Estimated by a model fitted to DFT

We ran ML-predicted HSE06 on Be substituting for Zn next to a Ni atom at an interstitial site in zinc-blende ZnSe (remark: shallow levels aren't counted) and found that its transition level for +2/+1 relative to the VBM is 0.43 eV.